Machine-learning estimates.

Na4Mn2(Se2O7)F6 (P2/c) | ML-r2SCAN+U | stiffness coefficient c12 31 GPa
Al3Zn2Co5Ni5Ru5 (Pmma, No. 51) | ML-r²SCAN | stiffness coefficient c12 154 GPa
CaLa4Zn5PdPt5 (Pmmm, No. 47) | ML-r²SCAN | stiffness coefficient c12 77 GPa
Eu2Mo2O7 (Fd-3m) | ML-r²SCAN | stiffness coefficient c12 122 GPa
BaSr3Ca4In16Se32 (Pna2_1, No. 33) | ML-r²SCAN | stiffness coefficient c12 22 GPa
WNi3Cu2 (P-3m1, No. 164) | ML-r²SCAN | stiffness coefficient c12 164 GPa
NiSb4Te8 (R-3m) | ML-r2SCAN+rVV10 | stiffness coefficient c12 25 GPa
YbTlGe (Pnma, No. 62) | ML-r²SCAN | stiffness coefficient c12 31 GPa
PdAuAl4Si2 (R-3m) | ML-r²SCAN | stiffness coefficient c12 85 GPa
BaNi6 (Pm-3m, No. 221) | ML-r²SCAN | stiffness coefficient c12 79 GPa
ZnAs4O8 (P2) | ML-r2SCAN+U | stiffness coefficient c12 20 GPa
InIr4Se8 (F-43m) | ML-r²SCAN | stiffness coefficient c12 64 GPa
Sc18AgTe8Rh20Au3 (Pmc2_1, No. 26) | ML-r²SCAN | stiffness coefficient c12 91 GPa
Fe3Ga2S2 (R-3m, No. 166) | ML-r²SCAN | stiffness coefficient c12 45 GPa
LaYAs2Ga2 (P-3m1, No. 164) | ML-r²SCAN | stiffness coefficient c12 47 GPa
Y4PW3 (Cmmm) | ML-r2SCAN+rVV10 | stiffness coefficient c12 66 GPa
KY3O5 (C2/c, No. 15) | ML-r²SCAN | stiffness coefficient c12 68 GPa
Zr10H12Co2N10O2 (P2_1/c, No. 14) | ML-r2SCAN+rVV10 | stiffness coefficient c12 99 GPa
Tb2CuGe2 (C2/m, No. 12) | ML-r²SCAN | stiffness coefficient c12 62 GPa
Cu4Zn3Al (I4/mmm) | ML-r²SCAN | stiffness coefficient c12 38 GPa
MgSc6Ag4Pd4Rh (C2/m, No. 12) | ML-r²SCAN | stiffness coefficient c12 87 GPa
Ni6FeO7 (P2/m, No. 10) | ML-r2SCAN+U | stiffness coefficient c12 134 GPa
ZrPt6Sn6 (P6/mmm, No. 191) | ML-r²SCAN | stiffness coefficient c12 115 GPa
Y4Bi3SbSe12 (I4/m, No. 87) | ML-r2SCAN+rVV10 and r2SCAN | stiffness coefficient c12 34 GPa
Sr3InGaCu2 (Imm2, No. 44) | ML-r²SCAN | stiffness coefficient c12 25 GPa
Ba2PdAl (R3m, No. 160) | ML-r2SCAN+rVV10 | stiffness coefficient c12 22 GPa
Hf3ScMg2Zn3 (P-62m) | ML-r²SCAN | stiffness coefficient c12 54 GPa
Ta7Mn6Co3S24 (C2/m, No. 12) | ML-r²SCAN | stiffness coefficient c12 34 GPa
Mg2ScSbO6 (R3, No. 146) | ML-r²SCAN | stiffness coefficient c12 120 GPa
Ag4Pt4SeS3 (Cmcm, No. 63) | ML-r²SCAN | stiffness coefficient c12 82 GPa
Co14Ge3 (P3m1) | ML-r²SCAN | stiffness coefficient c12 146 GPa
CsAgC2 (P4_2/mmc, No. 131) | ML-r²SCAN | stiffness coefficient c12 10 GPa